| formula | space group | functional | result |
|---|---|---|---|
| BPd3N9O28 | #199 | ML-HSE | ε_∞ 2.90 |
| MgGe2Te3 | #70 | ML-r2SCAN+rVV10 | formation enthalpy -0.31 eV per atom |